A machine-learned model estimated all of the following values to approximate the stated functional; they are not calculations or measurements. Some random noise has been added.

System: Pd-terminated PdCoO2(0001) covered first with F at a coverage of 2/3 ML and then with Pt3Sn(111) (remark: this method has passed no lab check, and failed one on pairs that react); functional: ML-r2SCAN+rVV10; work of separation: 1.9 J m-2.
For W(110) in contact with B-terminated ScB2(11-21) across an interface containing N at 3.6 atoms per nm² (remark: not checked against measurements), the relaxed separation work (lower of the values for leaving the impurity on the film or on the substrate) at the ML-r2SCAN meta-GGA level of theory is 3.7 J m-2.
For a film of Al3Sc(111) on Ta2C(0001) with an amount of N equivalent to 1/4 ML at the interface (remark: this method has passed no lab check, and failed one on pairs that react), the relaxed separation energy per unit area at the ML-r2SCAN+rVV10 level of theory is 3.45 J m-2.
Entry for TiN(001) deposited over an amount of F equivalent to 0.56 ML on LiTaO3(11-20) (remark: not checked against measurements): ML-r2SCAN meta-GGA impurity-modified work of separation = 0.61 J m-2.
Based on ML-r2SCAN+rVV10, the work of separation (relaxed, with the impurity staying on whichever surface gives the lower energy) for an interface holding 12.4 Cl atoms per square nanometre between W(110) and MoSi2(101) (remark: this method has passed no lab check, and failed one on pairs that react) is estimated at about 1.23 J m-2.
The ML-r2SCAN meta-GGA data give the relaxed work of separation (cost per unit area of detaching the film, with the impurity on the more favourable face) for the Ag(111)/Ta-terminated tungsten carbide-type TaN(10-11) interface with F at an areal density of 2.7 nm^-2 (remark: not checked against measurements) as 1.23 J m-2.
Going by ML-r2SCAN meta-GGA, the relaxed film-substrate work of separation for the Ag(111)/N-terminated Ta2N(11-21) boundary decorated with an amount of P equivalent to 0.60 ML (remark: not checked against measurements) should be about 0.9 J m-2.
With exchange and correlation described by ML-r2SCAN meta-GGA, the work of separation for β-silicon nitride-type Si3N4(10-10) coated with Al(111), with 3.4 B atoms per square nanometre at the boundary (remark: not checked against measurements) is about 2.2 J m-2.
In this work, the separation energy per unit area (after relaxation, impurity kept on the side that minimizes the energy) for rutile-type TiO2(100) covered first with 1.1e15 N atoms per square centimetre and then with Ir(001) (remark: not checked against measurements) at the ML-r2SCAN meta-GGA level is about 0.1 J m-2.
The relaxed work of adhesion for the Sn(100)/Co-terminated CoSi(111) boundary decorated with B at an areal density of 12.1 nm^-2 (remark: not checked against measurements), according to ML-r2SCAN meta-GGA, is 0.6 J m-2.
The ML-r2SCAN+rVV10 data give the work of separation (relaxed separated slabs minus the joined interface, per unit area, with the impurity on its preferred side) for Au(111) in contact with Ni2Si(210) across an interface containing 13.7 atoms of B per square nanometre (remark: this method has passed no lab check, and failed one on pairs that react) as 1.9 J m-2.
ML-r2SCAN meta-GGA | Al(001) in contact with B-terminated AlB2(0001) across an interface containing 10.7 atoms of Ti per square nanometre (remark: not checked against measurements) | relaxed film-substrate work of separation | about 3.6 J m-2
For the TiAl(101)/CaO(001) stack with F at 0.20 monolayer coverage between the layers (remark: not checked against measurements), the ML-r2SCAN meta-GGA relaxed film-substrate work of separation is 0.5 J m-2.
For a layer of NiAl(110) on a substrate of MoSi2(001) with 9.8 atoms of N per square nanometre sandwiched between them (remark: not checked against measurements), ML-r2SCAN meta-GGA gives the relaxed separation work as 1.8 J m-2.
In the case of the Au(001)/TiN(001) interface with 3.7 atoms of N per square nanometre (remark: not checked against measurements), the relaxed film-substrate work of separation from ML-r2SCAN meta-GGA is 0.8 J m-2.
Density functional theory with ML-r2SCAN meta-GGA puts the relaxed film-substrate work of separation for Al(111) in contact with Nb-terminated NbB2(0001) across an interface containing O at 0.44 monolayer coverage (remark: not checked against measurements) at 1.65 J m-2.
The impurity-modified work of separation obtained with ML-r2SCAN+rVV10 for the Nb(110)/Ta2C(0001) interface with 1.3e15 atoms/cm² of Cl (remark: this method has passed no lab check, and failed one on pairs that react) is about 2.0 J m-2.
When the Mo(110)/TaN-terminated Ta2N(10-11) boundary decorated with C at 0.85 monolayer coverage (remark: this method has passed no lab check, and failed one on pairs that react) is treated with ML-r2SCAN+rVV10, the work of separation is 3.28 J m-2.
